Machine-learning estimates, not calculations

According to ML-predicted r2SCAN+rVV10, cubic HfRu(100) on a tetragonal AgYTe₂(001) substrate (remark: this method failed a lab check: work of separation) has a work of separation W_sep of 2.2 J/m2.
According to ML-predicted r2SCAN+rVV10, monoclinic NbAs₂(10-1) on a tetragonal CuAu(110) substrate has a work of separation W_sep of 1.8 J/m2.
According to ML-predicted r2SCAN+rVV10, cubic Ba₃SnO(100) on a hexagonal Zr₅Si₃(10-10) substrate has a work of separation W_sep of 1.8 J/m2.
At the ML-predicted r2SCAN+rVV10 level, cubic Rb₂TeCl₆(111) on a zircon-type YVO₄(100) substrate shows a work of separation W_sep of 0.5 J/m2.
According to ML-predicted r2SCAN+rVV10, orthorhombic RuAs₂(010) on a cubic SrMnO₃(110) substrate has a work of separation W_sep of 1.4 J/m2.
At the ML-predicted r2SCAN+rVV10 level, fcc Cu(100) on a hexagonal Nb₄AlC₃(0001) substrate shows a work of separation W_sep of 4 J/m2.
At the ML-predicted r2SCAN+rVV10 level, fcc Ag(100) on a cubic ScSe(100) substrate shows a work of separation W_sep of 1 J/m2.
According to ML-predicted r2SCAN+rVV10, fluorite CaF₂(111) on a cubic AlAs(111)A substrate has a work of separation W_sep of 1.2 J/m2.
At the ML-predicted r2SCAN+rVV10 level, β-Mo₂N(100) on a wurtzite-stannite Cu₂MgSiSe₄(010) substrate (remark: this method failed a lab check: work of separation) shows a work of separation W_sep of 1.4 J/m2.
At the ML-predicted r2SCAN+rVV10 level, CsCl-type LiTl(110) on a monoclinic V₂O₅(001) substrate (remark: this method failed a lab check: work of separation) shows a work of separation W_sep of 2 J/m2.
According to ML-predicted r2SCAN+rVV10, tetragonal TiH₂(101) on an oP₁₀-CrB₄(001) substrate has a work of separation W_sep of 3.3 J/m2.
At the ML-predicted r2SCAN+rVV10 level, cubic LaRh₂(110) on a cubic Cu₃NbSe₄(100) substrate (remark: this method failed a lab check: work of separation) shows a work of separation W_sep of 1.8 J/m2.